Values estimated by a neural network

formula  theory  closest atomic contact across the interface [Å]
Sn(100) (I4_1/amd) on a CsPbBr3(010) (Pnma) substrate  ML-r²SCAN+rVV10  3.0
DyNiSb(100) (F-43m) on a BaTiO3(100) (P4mm) substrate  ML-r²SCAN+rVV10  1.9
R-3c AlF3(0001) on P6/mmm YGa2(11-20)  ML-r²SCAN+rVV10  2.1
TiN(100) (Fm-3m) on a Ru4Si3(001) (Pnma) substrate  ML-r²SCAN+rVV10  1.9